compound	space group	theory	E$_{f}$ [eV atom⁻¹]
LiTbTe$_{2}$	R$\bar{3}$m, no. 166	ML-r²SCAN	-1.54
Ti$_{6}$V$_{6}$Ga$_{2}$CuIr	P3m1, no. 156	ML-r²SCAN	-0.30
Ir$_{4}$InSb$_{3}$	Imm2, no. 44	ML-r²SCAN	-0.21
Ba$_{5}$As$_{4}$Se$_{11}$	R$\bar{3}$m, no. 166	ML-r²SCAN+rVV10	-1.29
Cu$_{2}$Mn$_{3}$TiHg$_{8}$	R$\bar{3}$m, no. 166	ML-r²SCAN	0.02
Tb5YN4	Cm	ML-r²SCAN	-1.53
Zr6MoRh	I4/mmm	ML-r²SCAN	-0.20
BaSrW$_{15}$O$_{32}$	R$\bar{3}$, no. 148	ML-r²SCAN	-2.22